Estimates from a network trained on simulations for possibly hypothetical materials

Calculations on rhombohedral BaTiO3(11-20) covered by orthorhombic FeAs2(101) with ML-r2SCAN+rVV10 (remark: this method failed a lab check) yield an interfacial work of separation of 1.01 J m-2.
Calculations on Ca2B8O15 (100) in P-1 with ML-r2SCAN yield a surface formation energy of 0.48 J m-2.